compound; space group; case; functional; surface energy [J/m2]
CsDy5S8; C2/m; (001) surface; ML-r2SCAN+rVV10; 0.46
ZnBi2I2; R-3m; (0001) surface; ML-r2SCAN+rVV10; 0.11